# Output of a DFT surrogate for real and hypothetical materials (not simulated directly)

## K6Li6C28H9 (P3, trigonal)
ML-r2SCAN+rVV10 results
total DOS at the Fermi energy: 0.121 per eV per atom